# Machine-learning estimates for known or invented materials (not first-principles results)

Calculations on orthorhombic SnMnBi2S6 (Pmn2_1) with ML-r²SCAN yield a high-frequency dielectric constant ε∞ (r2SCAN) of 9.3. Calculations on SrMgIn2O5 (Pnma) with ML-r²SCAN yield a high-frequency dielectric constant of 3.96. With ML-HSE06, we obtain for tetragonal ScBa2O3Br (P4/nmm) a high-frequency dielectric constant of 3.76. With ML-HSEsol, we obtain for Nb2Cd2Ag2O9 (P21/c) a high-frequency dielectric constant of 6.37. With ML-r²SCAN, we obtain for triclinic Na4P3C3SeN (P1) a high-frequency dielectric constant of 3.81. With ML-r2SCAN+U and HSE06, we obtain for monoclinic Fe5Na3O9 (C2/c) a high-frequency dielectric constant of 3.89. Calculations on PrInTeO6 (I-42m) with ML-r2SCANh yield a high-frequency dielectric constant of 3.67. With ML-r²SCAN, we obtain for Sb2MgSnO6 (R3) a high-frequency dielectric constant of 4.17. With ML-r2SCAN+U and HSE06, we obtain for orthorhombic Zr2FeF11 (Ibam) a high-frequency dielectric constant of 2.44. With ML-HSE06, on the structure from r2SCAN+U, we obtain for Ag2LiMnF6 (P21/c) a high-frequency dielectric constant of 2.76. With ML-HSE06, we obtain for NaK3O2 (Ibam) a high-frequency dielectric constant of 2.75. With ML-HSE06, we obtain for tetragonal AgYSiS4 (P4/ncc) a high-frequency dielectric constant of 5.73. Calculations on monoclinic Sn2CoP2O8 (P2_1) with ML-HSE06, on the structure from r2SCAN+U yield a high-frequency dielectric constant of 3.36. With ML-HSE06, we obtain for Na3Li3As2S8 (P-6) a high-frequency dielectric constant of 3.95. With ML-r²SCAN, we obtain for monoclinic ordered Sc1.5Ga0.5C3N6 (C2/m) a high-frequency dielectric constant of 4.42. Calculations on orthorhombic InZnAsSe (I2_12_12_1) with ML-r²SCAN yield a high-frequency dielectric constant ε∞ (r2SCAN) of 9.2.